# Neural-network predictions (not calculations)

ML-DFT-r2SCAN run on La2Rh3In2 (R-3m) finished: largest intraband plasma frequency = 3.85 eV
ML-DFT-r2SCAN run on TlAs₆Au₂ (Cmmm) finished: largest intraband plasma frequency = 4.83 eV
ML-DFT-r2SCAN run on Y2Zr3Ti10Ni5C2N3 (P4/mmm) finished: largest intraband plasma frequency = 2.51 eV
ML-DFT-r2SCAN run on InScSe₂ (R3m) finished: largest intraband plasma frequency = 0.72 eV
ML-DFT-r2SCAN run on SrPd₂Zn₃ (P6/mmm) finished: largest intraband plasma frequency = 7.14 eV
ML-DFT-r2SCAN run on YAl₃Si (I4mm) finished: largest intraband plasma frequency = 5.81 eV
ML-DFT-r2SCAN run on Mg₂CoNi (P2₁/m) finished: largest intraband plasma frequency = 3.91 eV
ML-DFT-r2SCAN run on Ti6AlCu4Au (P4/mmm) finished: largest intraband plasma frequency = 4.35 eV
ML-DFT-r2SCAN run on LaTi₂Ir₃ (P4/mmm) finished: largest intraband plasma frequency = 3.90 eV
ML-DFT-r2SCAN run on Sc₄InGe (C2/c) finished: largest intraband plasma frequency = 2.44 eV
ML-DFT-r2SCAN run on LaAuIn₂ (Cmcm) finished: largest intraband plasma frequency = 3.63 eV
ML-DFT-r2SCAN run on Sr₃Nd₃Y₆In₃Ag₂₀ (R-3m) finished: largest intraband plasma frequency = 2.84 eV